| formula | space group | system | method | γ_surf [J/m²] |
|---|---|---|---|---|
| ZnY₂As₂Te(001) slab | P4/nmm, No. 129 | - | ML-r2SCAN+rVV10 | 0.31 |
| Rh5InCr | P4/mmm | (101) surface | ML-r2SCAN meta-GGA | 2.01 |
| Nb₃La₅O₁₅(101) slab | Pnc2, No. 30 | - | ML-r2SCAN+rVV10 | 1.13 |
| InAu₂Sc(031) slab | P2₁2₁2, No. 18 | - | ML-DFT-LDA | 1.23 |
| Zn₄Cu₂Sc(105) slab | I4/mmm, No. 139 | - | ML-r2SCAN meta-GGA | 1.46 |
| Bi2Ir2O7 | P3121 | (01-11) surface | ML-r2SCAN meta-GGA | 1.07 |
| SnNiLa₄(201̄) slab | P2₁/m, No. 11 | - | ML-r2SCAN meta-GGA | 0.80 |
| NiSi₂(001) slab | P4/mmm, No. 123 | - | ML-r2SCAN meta-GGA | 1.33 |
| In₂MgAg₂O₅(221̄) slab | C2, No. 5 | - | ML-r2SCAN meta-GGA | 0.97 |
| La3Ga4Ge5C | I-43m | (110) surface | ML-r2SCAN meta-GGA | 0.78 |
| Ga₃Li₃SiTe₄Se₅(112̄0) slab | P3̄m1, No. 164 | - | ML-r2SCAN+rVV10 | 0.44 |
| NbRb₃O₄(101̄0) slab | P6₃, No. 173 | - | ML-r2SCAN meta-GGA | 0.29 |